Estimates, from a fitted model

Columns: ML-estimated nanoindentation hardness [gigapascals]; ML-estimated formation enthalpy per atom [eV/atom]; ML-estimated Debye temperature θ_D [kelvins]
Tl2Ge(PS3)2 (P-3): 0.70, -0.36, 176
Mo2GeO: 8.1, -0.77, 440
B5K5O11Pb: 3.21, -2.4, 315
Li3.6Ag2.4Zr2O7: 5.0, -2.3, 395
Nb5SiB2: 19.2, -0.70, 559
AgEuGdS3: 1.83, -1.8, 241
Ni2AuSi: 4.19, -0.31, 266
YRh3B0.8C0.2: 7.2, -0.71, 360
monoclinic Cd2Ir5 (C2/c): 3.93, 0.07, 261
Ta2SiO7: 10.7, -3.0, 462
Dy2PdAl4Si2: 4.38, -0.72, 361
Te2TaMoO3: 4.77, -1.6, 201
Tl2SeBr6 (P4/mnc): 0.59, -0.54, 123
Li2Ti3Mn6Sn3: 4.92, -0.30, 344
HoCaO3: 6.2, -3.4, 420
In2.91PtS0.09: 3.43, -0.43, 217